Estimates from a network trained on simulations for possibly hypothetical materials:

At the ML-r2SCAN+rVV10 level, the cubic Cu<sub>3</sub>VS<sub>4</sub> (110)/SiO<sub>2</sub> (101) (P4<sub>1</sub>2<sub>1</sub>2) interface (remark: this method failed a lab check) shows a work of separation of 1.35 J/m^2.
At the ML-r2SCAN+rVV10 level, the rhombohedral BaTiO<sub>3</sub> (11-20)/orthorhombic V<sub>2</sub>MoO<sub>8</sub> (010) interface (remark: this method failed a lab check) shows a work of separation of 2.06 J/m^2.
According to ML-r2SCAN+rVV10, the monoclinic MoTe<sub>2</sub> (001)/full-Heusler Co<sub>2</sub>MnGe (111) interface, coincidence cell 4 (remark: this method failed a lab check) has a work of separation of 1.87 J/m^2.
According to ML-r2SCAN+rVV10, the cubic Laves phase LuIr<sub>2</sub> (100)/monoclinic HfSe<sub>3</sub> (001) interface (remark: this method failed a lab check) has a work of separation of 2.08 J/m^2.
At the ML-r2SCAN+rVV10 level, the rhombohedral Ni<sub>3</sub>C (01-12)/TiO<sub>2</sub> (100) (P4<sub>2</sub>/mnm) interface, coincidence cell 2 (remark: this method failed a lab check) shows a work of separation of 1.45 J/m^2.
At the ML-r2SCAN+rVV10 level, the D8m W<sub>5</sub>Si<sub>3</sub> (100)/hexagonal In<sub>2</sub>Se<sub>3</sub> (10-10) interface (remark: this method failed a lab check) shows a work of separation of 1.68 J/m^2.
According to ML-r2SCAN+rVV10, Fm-3m Ir(111) on Pm-3m ScAl3(111), fit 3 (remark: this method failed a lab check) has a work of separation of 5.12 J/m^2.
According to ML-r2SCAN+rVV10, the orthorhombic SiS<sub>2</sub> (010)/rhombohedral Al<sub>6</sub>Ge<sub>5</sub> (10-11) interface, coincidence cell 2 (remark: this method failed a lab check) has a work of separation of 0.23 J/m^2.
According to ML-r2SCAN+rVV10, the cubic Xe (100)/tetragonal Sr<sub>4</sub>P<sub>2</sub>O (001) interface, coincidence cell 2 (remark: this method failed a lab check) has a work of separation of 0.17 J/m^2.
At the ML-r2SCAN+rVV10 level, the cubic SrF<sub>2</sub> (110)/tetragonal CoPt (101) interface (remark: this method failed a lab check) shows a work of separation of 0.82 J/m^2.
At the ML-r2SCAN+rVV10 level, the body-centered cubic Na (110)/hexagonal TaSi<sub>2</sub> (10-10) interface, coincidence cell 2 (remark: this method failed a lab check) shows a work of separation of 1.39 J/m^2.
At the ML-r2SCAN+rVV10 level, the 3C-Ag (111)/B2 SmRh (111) interface (remark: this method failed a lab check) shows a work of separation of 2.43 J/m^2.
At the ML-r2SCAN+rVV10 level, the oP<sub>10</sub>-CrB<sub>4</sub> (001)/tetragonal CoSn<sub>2</sub> (110) interface (remark: this method failed a lab check) shows a work of separation of 2.56 J/m^2.
At the ML-r2SCAN+rVV10 level, the cubic Xe (111)/hexagonal Ru (10-10) interface, coincidence cell 3 (remark: this method failed a lab check) shows a work of separation of 0.48 J/m^2.
According to ML-r2SCAN+rVV10, the cubic TiNiSn (100)/tetragonal ThOS (001) interface (remark: this method failed a lab check) has a work of separation of 1.57 J/m^2.
According to ML-r2SCAN+rVV10, the cubic YN (100)/cubic SrO (100) interface (remark: this method failed a lab check) has a work of separation of 0.68 J/m^2.